Estimates from a network trained on simulations for real and hypothetical materials (not calculations):

We ran ML-r²SCAN with HSE06's shift on melt-quenched amorphous Al0.59Lu0.41O1.5 (remark: a learned potential made the glass; this method failed a lab check) and found that its predicted Tauc optical gap is 5.51 eV.
We ran ML-HSEsol on BP (space group P63mc) and found that its predicted E_gap is 1.71 eV.